About these data: all values are estimated by a machine-learned model of the named method and are neither calculated nor measured. Some random noise has been added.

ML-predicted r2SCAN meta-GGA | a substitutional Be atom at the junction of lutetium and silicon (111) (remark: an idealized interface) | dopant segregation energy (positive if the dopant prefers the semiconductor interior to every interface site) | -1.7 eV
Based on ML-predicted r²SCAN+rVV10, the separation energy per unit area (after relaxation, impurity kept on the side that minimizes the energy) for rhodium (111) deposited over N at 0.38 monolayer coverage on lithium carbonate (001) (remark: this method failed a lab check: a work of adhesion's change between two substrates) is estimated at about 0.40 J/m².
The table lists the ML-predicted r2SCAN meta-GGA relaxed film-substrate work of separation for iridium (111) on rhenium diboride (101̄0) with Cl at an areal density of 5.8 nm^-2 between them (remark: not checked against measurements) as about 0.27 J/m².
Method: ML-predicted r2SCAN meta-GGA; property: best-site segregation energy (interface minus semiconductor interior); structure: H at an interstitial site at the interface of silicon (111) with an overlayer of molybdenum (remark: an idealized interface); value: about -1.8 eV.
System: the Zn interstitial neighboring O incorporated on the Si sublattice (Zn_{i}–O_{Si}) in zinc blende Si0.5Ge0.5 (an ordered alloy); functional: ML-predicted HSE06 hybrid DFT; E_bind for neutral pair from neutral constituents (> 0 is attractive): 2.89 eV.
For an interstitial Ru atom attached to a vacancy decorated with one Bi on adjacent substitutional sites in diamond cubic Si (Fd-3m), the neutral-interstitial binding energy expected from ML-predicted HSE06 hybrid DFT is about 3.0 eV.
At the ML-predicted HSE06 hybrid DFT level, the binding energy (positive if they attract) (between neutral defects) for the iron–iron complex (Fe_i–Fe_Ge) in diamond-cubic Ge is 1.7 eV.
The ML-predicted HSE06 hybrid DFT prediction for the binding energy Eb for neutral defects (> 0 is attractive) of a F–Li defect pair (F(Ge)–Liᵢ) in zinc-blende SiGe (an ordered alloy) is 1.4 eV.
Within the ML-predicted HSE06 hybrid DFT approximation, the binding energy E_b (neutral pair from neutral constituents, positive if bound) for a Na–Bi defect pair (Naᵢ–Bi_O) in C-type scandium sesquioxide takes the value 2.3 eV.
For iridium (001) on tantalum pentoxide (110) with 0.30 ML of O between them (remark: this method failed a lab check: a work of adhesion's change between two substrates), we find the ML-predicted r²SCAN+rVV10 interfacial work of separation to be 1.2 J/m².
We report the ML-predicted HSE06 hybrid DFT complex binding energy (> 0 is attractive) for neutral defects for a nearest-neighbor Zr<sub>Si</sub>–Hf<sub>i</sub> pair in Si as 1.5 eV.
If you need the impurity-modified work of separation for tungsten (110) on platinum silicide (111) with 9.0 atoms of H per square nanometre where the two meet (remark: this method has passed no lab check, and failed one on pairs that react), ML-predicted r²SCAN+rVV10 gives 2.2 J/m².
The incremental binding energy (separate cluster and interstitial minus the combined complex, all neutral) obtained with ML-predicted HSE06 hybrid DFT for an interstitial Na atom trapped by the vacancy-dopant cluster Sb4V in diamond cubic silicon (Fd-3m, cubic) is 1.2 eV.
For the Cr_i defect located at the silicon (001)/Au₃Cu (relaxed from COD 1510492) boundary (remark: an idealized interface), the minimum segregation energy (interface minus semiconductor interior, at the most favourable site) expected from ML-predicted r2SCAN meta-GGA is -1.2 eV.
The table lists the ML-predicted r2SCAN meta-GGA interface segregation energy (lowest-energy interface site minus semiconductor bulk site) for an interface between a-TaYO₄ and silicon (001) containing an extra Zr atom between lattice sites (remark: an idealized interface; a learned potential made the glass) as -1.43 eV.
We consider a gold–zinc defect pair (Au_i–Zn_Ge) in zincblende Si0.5Ge0.5 (F-43m, No. 216, ordered alloy structure), for which the ML-predicted HSE06 hybrid DFT binding energy (positive if they attract) (between neutral defects) is 1.3 eV.
Property: pair binding strength (energy by which the neutral pair lies below its separate neutral constituents); system: the Se monovacancy adjacent to the Li_W substitutional defect in single-layer tungsten diselenide; ML-predicted HSE06 hybrid DFT value: about 1.6 eV.
